Estimates for ideal, clean interfaces

| Formula | Method | W_sep [J/m²] |
|---|---|---|
| P63/mcm Hf5Ge3(10-11) with a P-3m1 TiSe2(0001) overlayer | ML-r2SCAN+rVV10 | 2.01 |